Surrogate-model predictions

[ML-DFT-HSE06] zinc-blende GaAs in F-43m, Sc on Ga's site next to Si on Ga's site: binding energy (> 0 is attractive) for neutral defects = 0.03 eV